Estimates from a network trained on simulations for materials that may not exist (not simulated directly).

With ML-r2SCAN+rVV10 with HSE06 band edges, we obtain for Pm-3m ScRh3(110) on Fm-3m PbSe(100) (remark: this method failed a lab check) a φ_Bn of -0.04 eV. With ML-r2SCAN+rVV10 with HSE06 band edges, we obtain for P63/mmc Zn(0001) on Fm-3m LaN(100) (remark: this method failed a lab check) a φ_Bn of -0.43 eV. Calculations on the TaN(10-10) [P-6m2]/rhombohedral Ga2O3(01-12) interface, fit 2 with ML-r2SCAN+rVV10 with HSE06 band edges (remark: this method failed a lab check) yield a φ_Bn of 1.05 eV. Calculations on the cubic Fe(110)/trigonal HfS2(0001) interface with ML-r2SCAN+rVV10 with HSE06 band edges (remark: this method failed a lab check) yield a φ_Bn of 0.27 eV. Calculations on P6/mmm YSi2(10-10) on I-42m Cu2CdGeTe4(110) with ML-r2SCAN+rVV10 with HSE06 band edges (remark: this method failed a lab check) yield a φ_Bn of 0.24 eV. Calculations on the monoclinic Ta2Te3(20-1)/scheelite-type CaZnF4(001) interface with ML-r2SCAN+rVV10 with HSE06 band edges (remark: this method failed a lab check) yield a φ_Bn of 2.47 eV. Calculations on the cubic LuPd(100)/YGaP2(100) [P-4m2] [zincblende (110)] interface with ML-r2SCAN+rVV10 with HSE06 band edges (remark: this method failed a lab check) yield a φ_Bn of 0.35 eV. Calculations on the L12 ThRh3(110)/rhombohedral Ga2O3(0001) interface with ML-r2SCAN+rVV10 with HSE06 band edges (remark: this method failed a lab check) yield a φ_Bn of 0.96 eV. Calculations on Fm-3m TiN(100) on F-43m BeSe(100) with ML-r2SCAN+rVV10 with HSE06 band edges (remark: this method failed a lab check) yield a φ_Bn of 1.68 eV. Calculations on I4/mmm In(101) on F-43m AlAs(110) with ML-r2SCAN+rVV10 with HSE06 band edges (remark: this method failed a lab check) yield a φ_Bn of 1.00 eV. Calculations on the tetragonal TiAl(101)/rhombohedral Ba3As2O8(0001) interface with ML-r2SCAN+rVV10 with HSE06 band edges (remark: this method failed a lab check) yield a φ_Bn of 1.15 eV. Calculations on the orthorhombic Ni3B(011)/cubic PbSe(110) interface with ML-r2SCAN+rVV10 with HSE06 band edges (remark: this method failed a lab check) yield a φ_Bn of -0.13 eV.